Surrogate-model predictions

When PbI₂(0001)/NaLuS₂(0001) is calculated with ML-estimated r²SCAN+rVV10, the work of separation is 0.26 J/m².
When VTc(110)/ScSe(100) is calculated with ML-estimated r²SCAN+rVV10, the work of separation is 2.13 J/m².
When CoSi(111)/CuAl₂(110) is calculated with ML-estimated r²SCAN+rVV10, the work of separation is 3.54 J/m².
We ran ML-estimated r²SCAN+rVV10 on PtSb(101̄0)/TiSb₂(101) and found that its work of separation is 1.24 J/m².
When Fe(111)/Os(0001) is calculated with ML-estimated r²SCAN+rVV10, the work of separation is 4.53 J/m².
When hexagonal MoTe₂(0001)/SnSe(010) [Cmcm] is calculated with ML-estimated r²SCAN+rVV10, the work of separation is 0.4 J/m².
We ran ML-estimated r²SCAN+rVV10 on Pnma YScO3(001) on Pnma LaScO3(001) and found that its work of separation is 3.51 J/m².
When Ge₂Sb₂Te₅(0001)/Na₃As(0001) is calculated with ML-estimated r²SCAN+rVV10, the work of separation is 0.48 J/m².
We ran ML-estimated r²SCAN+rVV10 on Bi₂O₂S(110)/Au₂O₃(100) and found that its work of separation is 2.29 J/m².
When YMg(110)/Y₃Ge₅(010) is calculated with ML-estimated r²SCAN+rVV10, the work of separation is 1.97 J/m².
We ran ML-estimated r²SCAN+rVV10 on NaScO₂(101̄4)/Ca₃SiO(100) and found that its work of separation is 0.65 J/m².
When Ti₂InN(101̄0)/TiB₂(101̄1) is calculated with ML-estimated r²SCAN+rVV10, the work of separation is 2.02 J/m².